Surrogate-model predictions

Within surrogate r²SCAN+rVV10, rhombohedral KErS2(0001) on cubic CdF2(111) is found to have an interfacial work of separation of 0.46 J/m^2. Within surrogate r²SCAN+rVV10, P6/mmm TiB2(0001) on P3121 IrGe4(0001) is found to have an interfacial work of separation of 4.53 J/m^2. tetragonal CoSn2(101) on tetragonal Zr2Si(101) was studied in surrogate r²SCAN+rVV10, where its interfacial work of separation equals 2.57 J/m^2. Within surrogate r²SCAN+rVV10, tetragonal Pt2Si(101) on β-Co(110) is found to have an interfacial work of separation of 3.75 J/m^2.